Read every value below as a machine-learned estimate of what the stated method would give, not as a calculation or measurement. Some random noise has been added.

Entry for an interstitial Al atom at the interface of SiGe(001) with an overlayer of Hf5Ge3 (Mn5Si3 type) (remark: an idealized interface): ML-predicted r2SCAN segregation energy (final minus initial energy as the dopant leaves the semiconductor interior for the best interface site) = -2.9 eV.
ML-predicted r2SCAN predicts the segregation energy for an interstitial Pd atom at the boundary between Si(111) and a film of MgGa2 (relaxed from COD 1523559) (remark: an idealized interface) to be -2.7 eV.
This section concerns the ZrW2/Si(111) interface with Bi at a site normally held by Si (remark: an idealized interface), whose segregation energy (best interface site versus semiconductor bulk, negative values favour pile-up) in ML-predicted r2SCAN is about -0.97 eV.
Here the dopant segregation energy (positive if the dopant prefers the semiconductor interior to every interface site) for Sc at an interstitial site at the interface of NiGe on Ge(001) (remark: an idealized interface) is given by ML-predicted r2SCAN as -2.1 eV.
